# Learned estimates of DFT results for materials that may not exist (not calculations)

## non-crystalline Sn0.88Al0.12O1.94
ML-r²SCAN+rVV10 results
remark: a learned potential made the glass
formation energy E_f: -1.88 eV atom⁻¹

## amorphous Ta52Bi34Al14 oxide
ML-r²SCAN+rVV10 results
remark: a learned potential made the glass
formation energy E_f: -2.60 eV atom⁻¹

## amorphous Y90Mo10 oxide
ML-r²SCAN+rVV10 results
remark: a learned potential made the glass
formation energy E_f: -3.64 eV atom⁻¹

## non-crystalline Sn0.45Si0.3Zn0.25O1.75
ML-r²SCAN+rVV10 results
remark: a learned potential made the glass
formation energy E_f: -2.08 eV atom⁻¹

## non-crystalline Nb22O7Zr71 (2.358 g/cc)
ML-r²SCAN+rVV10 results
remark: a learned potential made the glass
formation energy E_f: -0.16 eV atom⁻¹

## non-crystalline Al0.41Zn0.39Sn0.2O1.405
ML-r²SCAN+rVV10 results
remark: a learned potential made the glass
formation energy E_f: -2.31 eV atom⁻¹

## non-crystalline Ag3B43S34Se20
ML-r²SCAN+rVV10 results
remark: a learned potential made the glass
formation energy E_f: -0.36 eV atom⁻¹

## amorphous Sb41Se22Te23S14
ML-r²SCAN+rVV10 results
remark: a learned potential made the glass
formation energy E_f: -0.12 eV atom⁻¹

## non-crystalline B13Ca29P32Pb26
ML-r2SCAN results
remark: a learned potential made the glass
formation energy E_f: -0.47 eV atom⁻¹

## non-crystalline Si0.65Sr0.28Ti0.07O1.72
ML-r²SCAN+rVV10 results
remark: a learned potential made the glass
formation energy E_f: -3.12 eV atom⁻¹

## non-crystalline N42Zn58
ML-r2SCAN results
remark: a learned potential made the glass
formation energy E_f: -0.07 eV atom⁻¹

## a-B23Co11Fe56Zr10
ML-r2SCAN results
remark: a learned potential made the glass
formation energy E_f: -0.05 eV atom⁻¹

## amorphous Ga33Ge32In25Al10 oxide
ML-r²SCAN+rVV10 results
remark: a learned potential made the glass
formation energy E_f: -1.96 eV atom⁻¹

## non-crystalline Al0.6Lu0.33Ti0.07O1.535
ML-r²SCAN+rVV10 results
remark: a learned potential made the glass
formation energy E_f: -3.42 eV atom⁻¹

## amorphous Hf31Zr30Al21Si18 oxide
ML-r²SCAN+rVV10 results
remark: a learned potential made the glass
formation energy E_f: -3.46 eV atom⁻¹

## amorphous Sb29In5Te66
ML-r²SCAN+rVV10 results
remark: a learned potential made the glass
formation energy E_f: -0.02 eV atom⁻¹

## amorphous Co76Zr16B8
ML-r2SCAN results
remark: a learned potential made the glass
formation energy E_f: -0.03 eV atom⁻¹

## non-crystalline Y0.61Nb0.2Zr0.13Si0.06O1.795
ML-r²SCAN+rVV10 results
remark: a learned potential made the glass
formation energy E_f: -3.60 eV atom⁻¹

## amorphous Sb94Sr6 oxynitride with 50% N
ML-r²SCAN+rVV10 results
remark: a learned potential made the glass
formation energy E_f: -0.85 eV atom⁻¹

## amorphous Sb39Ge27S34
ML-r²SCAN+rVV10 results
remark: a learned potential made the glass
formation energy E_f: -0.05 eV atom⁻¹

## non-crystalline Ta0.43Si0.41Al0.16OxNy (N/(N+O) = 0.64)
ML-r²SCAN+rVV10 results
remark: a learned potential made the glass
formation energy E_f: -1.79 eV atom⁻¹

## a-Co72Fe7Y21
ML-r2SCAN results
remark: a learned potential made the glass
formation energy E_f: 0.02 eV atom⁻¹

## non-crystalline Hf0.57Si0.21La0.16Al0.06OxNy (N/(N+O) = 0.5)
ML-r²SCAN+rVV10 results
remark: a learned potential made the glass
formation energy E_f: -2.53 eV atom⁻¹

## non-crystalline P7Te93
ML-r²SCAN+rVV10 results
remark: a learned potential made the glass
formation energy E_f: 0.15 eV atom⁻¹

## non-crystalline Hf0.6La0.36Zr0.04O1.82
ML-r²SCAN+rVV10 results
remark: a learned potential made the glass
formation energy E_f: -3.77 eV atom⁻¹

## non-crystalline Zr0.82Ti0.18O2
ML-r²SCAN+rVV10 results
remark: a learned potential made the glass
formation energy E_f: -3.61 eV atom⁻¹

## non-crystalline Ti0.86Sr0.14O1.86
ML-r²SCAN+rVV10 results
remark: a learned potential made the glass
formation energy E_f: -3.34 eV atom⁻¹

## non-crystalline Ge41S32Se9Te18
ML-r²SCAN+rVV10 results
remark: a learned potential made the glass
formation energy E_f: -0.12 eV atom⁻¹

## non-crystalline Si0.48Na0.27Ga0.25O1.47
ML-r²SCAN+rVV10 results
remark: a learned potential made the glass
formation energy E_f: -2.59 eV atom⁻¹

## amorphous Nb71Ti29 oxide
ML-r²SCAN+rVV10 results
remark: a learned potential made the glass
formation energy E_f: -2.96 eV atom⁻¹

## non-crystalline As23S27Se31Te19
ML-r²SCAN+rVV10 results
remark: a learned potential made the glass
formation energy E_f: 0.03 eV atom⁻¹

## non-crystalline Te0.72Ta0.16B0.12O2.02
ML-r²SCAN+rVV10 results
remark: a learned potential made the glass
formation energy E_f: -1.56 eV atom⁻¹